At the ML-r²SCAN with hybrid band edges level, an Al0.7Sc0.3O1.5/1L MoSe2 stack (remark: a learned potential made the glass; this method failed a lab check) shows a ΔE_c (Al0.7Sc0.3O1.5 relative to MoSe2) of 2.07 eV. According to ML-r²SCAN+D4, PoSeS (No. 58) has an isotropic average of the lattice thermal conductivity tensor at 300 K without isotopic disorder (phonon Boltzmann equation, r2SCAN meta-GGA) of 2.09 W/m-K. According to ML-r²SCAN+rVV10, a neutral Co vacancy in Co2Zn3Sb4 (P21) (Co-rich) has a formation enthalpy of 0.47 eV. At the ML-r²SCAN+rVV10 with HSE06 band edges level, Si(100) with a Ta2Ni(211) overlayer (remark: this method failed a lab check) shows a barrier height Φ_Bn of 0.52 eV. At the ML-r²SCAN+rVV10 level, Ca4Al6O13(100)/Ta2Se(001) (remark: this method failed a lab check) shows a W_sep of 0.41 J m⁻². At the ML-HSE06 with spin–orbit coupling level, Ge0.9375Sn0.0625/AlAs on GaAs(001) (remark: this method failed a lab check) shows a conduction band offset E_c(AlAs) − E_c(Ge0.9375Sn0.0625) of 0.02 eV. According to ML-HSE06, NiTiO4 (P2/c) has an optical dielectric constant of 9.6. At the ML-r²SCAN+rVV10 level, the (100) surface of RbHg3Br7 (C2/m) shows a surface energy of 0.18 J m⁻². According to ML-r²SCAN+rVV10, MoCr5Sc4O24 (No. 35) has a shear modulus G of 22.9 GPa. At the ML-r²SCAN level, Li4Ni3As3O12Br (No. 2) (remark: without LO-TO splitting) shows a highest Γ-point phonon frequency of 890 cm-1. At the ML-r²SCAN+U level, Fe2Ca3TlO8 (No. 25) shows a predicted bandgap energy of 0.00 eV. At the ML-r²SCAN+rVV10 level, Nb23Ge4Te21Se52 glass (at.%) (remark: a learned potential made the glass) shows a material density of 4.97 g/cm^3. At the ML-r²SCAN level, HfSi deposited on Al2O3 (remark: a learned potential made the glass; this method failed a lab check) shows a WF_eff of 3.73 eV. According to ML-r²SCAN+rVV10, Al3Mg3La3Te9SeS2 (No. 1) (at T = 300 K) has a phonon thermal conductivity of the isotopically pure crystal of 1.02 W/m-K. According to ML-r²SCAN+rVV10 with HSE06 band edges, the BaPdS2(010)/Bi2Te2S(0001) interface has a valence band offset E_v(BaPdS2) − E_v(Bi2Te2S) of 0.35 eV. According to ML-r²SCAN, ZrSi on InAlP2(110) has an interfacial energy of 0.56 J m⁻².